Calculated results with some random noise added

Calculations on magnesium on the aluminum site next to a vacancy on the aluminum sublattice in wurtzite AlN (P6_3mc, hexagonal) with approximate DFT-HSE06 (remark: Mg_Al–v_Al can rearrange into a lower defect) yield a transition level ε(2-/3-) measured from the VBM of 3.09 eV.
Calculations on oxygen on the nitrogen site next to a native nitrogen interstitial in wurtzite GaN (P6_3mc, hexagonal) with approximate DFT-HSE06 (remark: O_N–N_i(-2) has rearranged away from the named sites) yield a transition level ε(0/2-) measured from the VBM of 2.7 eV.
With approximate DFT-HSE06, we obtain for aluminum on the gallium site next to zinc on the gallium site in β-Ga2O3 an association energy (positive if bound) for Al(Ga)^× + Zn(Ga)^• → (Al(Ga)-Zn(Ga))^• of 0.05 eV.
With approximate DFT-HSE06, we obtain for fluorine on the oxygen site next to a vacancy on the zirconium sublattice in HfZrO4 (Pc, monoclinic) (ordered alloy structure) (remark: F_O–v_Zr can rearrange into a lower defect; v_Zr can rearrange into a lower defect) an association energy (positive if bound) for Fermi energy at the conduction band edge of 0.9 eV.
Calculations on a substitutional arsenic dopant next to a substitutional tin dopant in C (Fd-3m, cubic) with approximate DFT-HSE06 (remark: As_C–Sn_C(+1) may not be converged; As_C–Sn_C(0) may not be converged) yield a transition level ε(+/0) measured from the VBM of 4.62 eV.
Calculations on silicon on the yttrium site next to a native oxygen interstitial in cubic Y2O3 (Ia-3, cubic) with approximate DFT-HSE06 yield a transition level ε(-/3-) measured down from the CBM of -0.28 eV.
Calculations on Ge(i) migration in rhombohedral LaAlO3 (net charge 0) with approximate DFT-r2SCAN (remark: r2SCAN's barrier changed by -0.39 eV from the smaller supercell to the larger, so it may not be converged in the cell's size) yield a migration energy (E_m) for three-dimensional transport of 2.05 eV.
With approximate DFT-HSE06, we obtain for gallium on the silicon site next to a sodium interstitial in α-quartz SiO2 (P3_221, trigonal) an association energy (positive if bound) for neutral pair from neutral constituents of 7.09 eV.
With approximate DFT-HSE06, we obtain for magnesium on the aluminum site next to a vacancy on the aluminum sublattice in θ-Al2O3 (remark: Mg_Al–v_Al(-3) may not be converged; Mg_Al–v_Al(-4) may not be converged; Mg_Al–v_Al can rearrange into a lower defect) a transition level ε(3-/4-) measured down from the CBM of 3.34 eV.
With approximate DFT-HSE06, we obtain for phosphorus on the silicon site next to an oxygen interstitial in β-Si3N4 an association energy (positive if bound) for P(Si)^• + O(i)′ → (P(Si)-O(i))^× of 1.04 eV.
With approximate DFT-HSE06, we obtain for a calcium divacancy in fluorite CaF2 (remark: the host may rearrange around v_Ca–v_Ca(0); the host may rearrange around v_Ca(0)) an association energy (positive if bound) for neutral pair from neutral constituents of 1.64 eV.
With approximate DFT-r2SCAN, we obtain for Zr migration by the vacancy mechanism in Mo (Im-3m) (bcc, on Mo's site, paired with a vacancy of Mo) a migration energy (E_m) for three-dimensional transport of 1.34 eV.
Calculations on vacancy-assisted diffusion of substitutional fluorine on oxygen sites in zircon-type HfSiO4 (triply positive) with approximate DFT-HSE06 (remark: The guest and the vacancy have formal charges of one sign, so they may repel, and be kept together only by the definition; The r2SCAN search in 324 sites also met a path whose top is at only about 1.7 eV) yield a migration energy (E_m) for three-dimensional transport of 2.59 eV.
With approximate DFT-HSE06, we obtain for arsenic on the silicon site next to a nitrogen interstitial in 4H-SiC (P6_3mc, hexagonal) a transition level ε(+/0) measured from the VBM of 1.81 eV.
Calculations on nitrogen on the oxygen site next to a copper interstitial in monoclinic HfO2 with approximate DFT-HSE06 yield an association energy (positive if bound) for N(O)′ + Cu(i)^• → (N(O)-Cu(i))^× of 0.7 eV.
With approximate DFT-HSE06, we obtain for aluminum on the germanium site next to gallium on the germanium site in rutile GeO2 (P4_2/mnm, tetragonal) an association energy (positive if bound) for neutral pair from neutral constituents of 0.45 eV.
With approximate DFT-HSE06, we obtain for B on Ga's site next to Ga on As's site in zinc-blende GaAs (F-43m) (remark: B_Ga–Ga_As(-2) can rearrange into a lower defect; B_Ga–Ga_As can rearrange into a lower defect) a transition level ε(-/2-) measured from the VBM of 0.46 eV.
Calculations on chlorine on the selenium site next to nitrogen on the selenium site in zinc-blende ZnSe with approximate DFT-HSE06 yield an association energy (positive if bound) for neutral pair from neutral constituents of 2.67 eV.
Calculations on fluorine on the oxygen site next to gallium on the indium site in bixbyite In2O3 with approximate DFT-HSE06 yield an association energy (positive if bound) for neutral pair from neutral constituents of -0.16 eV.
Calculations on chlorine on the tellurium site next to a vacancy on the cadmium sublattice in cubic CdTe with approximate DFT-HSE06 yield an association energy (positive if bound) for neutral pair from neutral constituents of 1.53 eV.
Calculations on nitrogen on the oxygen site next to yttrium on the tin site in tetragonal SnO with approximate DFT-HSE06 (remark: N_O–Y_Sn(0) has rearranged away from the named sites) yield an association energy (positive if bound) for neutral pair from neutral constituents of 0.75 eV.
Calculations on vacancy-assisted diffusion of substitutional oxygen on nitrogen sites in hexagonal BN (doubly positive) with approximate DFT-r2SCAN (remark: The guest and the vacancy have formal charges of one sign, so they may repel, and be kept together only by the definition; At the highest saddle the closed shell isn't the lowest electronic state) yield a migration energy in the (0 0 1) plane of 5.65 eV.
With approximate DFT-HSE06, we obtain for lithium on the zinc site next to a vacancy on the indium sublattice in InGaZnO4 (P2/m, monoclinic) (ordered alloy structure) (remark: Li_Zn–v_In(+1) can rearrange into a lower defect; the host may rearrange around Li_Zn–v_In(+1); a lower state of Li_Zn–v_In(+1) may be missing; Li_Zn–v_In(0) can rearrange into a lower defect; the host may rearrange around Li_Zn–v_In(0); Li_Zn–v_In can rearrange into a lower defect) a transition level ε(+/0) measured from the VBM of 0.69 eV.
With approximate DFT-r2SCAN, we obtain for vacancy-assisted diffusion of substitutional niobium on iridium sites in fcc Ir a migration energy (E_m) for three-dimensional transport of 2.97 eV.
With approximate DFT-HSE06, we obtain for gallium on the silicon site next to a hydrogen interstitial in zinc-blende SiGe (F-43m, cubic) (ordered alloy structure) an association energy (positive if bound) for Ga(Si)′ + H(i)^• → (Ga(Si)-H(i))^× of 0.66 eV.
Calculations on oxygen on the sulfur site next to tungsten on the molybdenum site in 2H-MoS2 with approximate DFT-HSE06 yield an association energy (positive if bound) for O(S)^× + W(Mo)^× → (O(S)-W(Mo))^× of -0.13 eV.
With approximate DFT-HSE06, we obtain for fluorine on the oxygen site next to yttrium on the zirconium site in ZrSiO4 (I4_1/amd, tetragonal) a transition level ε(+/0) measured from the VBM of 0.02 eV.
With approximate DFT-HSE06, we obtain for a native oxygen interstitial next to a native oxygen interstitial in monoclinic ZrO2 an association energy (positive if bound) for O(i)^× + O(i)^•• → (O(i)-O(i))^•• of 0.56 eV.
With approximate DFT-HSE06, we obtain for a substitutional carbon dopant next to a substitutional tellurium dopant in c-Si a transition level ε(+/0) measured down from the CBM of 0.59 eV.
With approximate DFT-HSE06, we obtain for tellurium on the arsenic site next to zinc on the gallium site in CuAu-type InGaAs2 (ordered alloy structure) an association energy (positive if bound) for neutral pair from neutral constituents of 1.24 eV.
With approximate DFT-HSE06, we obtain for Ti migration by the interstitial mechanism in Ge (Fd-3m) (diamond-cubic, charge +1, unpaired electrons: 3) a migration energy (E_m) for three-dimensional transport of 1.16 eV.
Calculations on Na migration by the interstitial mechanism in YOF (R-3m) (rhombohedral, charge +1) with approximate DFT-r2SCAN yield a migration energy in the (0 0 1) plane of 2.85 eV.